Estimated by a model fitted to DFT

## molybdenum disilicide (101)/tantalum nitride (10-10) (P-6m2)
surrogate r2SCAN+rVV10 results
work of separation: 2.2 J/m²